Surrogate-model predictions

hexagonal boron nitride, germanium diffusing interstitially, -2 charge state by ML-predicted HSE06 => migration barrier 0.67 eV